{"formula": "crystalline MoVN2 on amorphous HfO2", "xc": "ML-r²SCAN", "remark": "a learned potential made the glass; this method failed a lab check", "effective work function [eV]": 3.99}
{"formula": "crystalline Ti3TaC4/amorphous Al2O3", "xc": "ML-r²SCAN", "remark": "a learned potential made the glass; this method failed a lab check", "effective work function [eV]": 4.28}